Estimated by a model fitted to DFT

When silver replacing a silicon atom next to a N_i interstitial in 4H-SiC is calculated with surrogate HSE06 (remark: shallow levels aren't counted), the 0/-1 thermodynamic level (from VBM) is 1.24 eV.